At the ML-hybrid DFT (HSE06) level, C vacancy in InAl15C8S8 (space group C2) (remark: further charges may be stable) shows a transition level above valence band (0/-1) of 2.39 eV.
According to ML-r2SCAN+rVV10, B4H6N4 (space group C2/c) has a hole mass of 3.3 m_e.
According to ML-r2SCAN+rVV10, La(001) on C-ended MoC(0001) (tungsten carbide structure) (remark: this method failed a lab check) has a work of separation of 4.81 J/m².
According to ML-r2SCAN+rVV10, CsBaBr3 (space group R3c) has a mean electron mass of 0.41 m_e.